| formula | space group | functional | K0 [GPa] |
|---|---|---|---|
| Ca5Y4Os3O18 | Pc, monoclinic | ML-r2SCAN+U | 150 |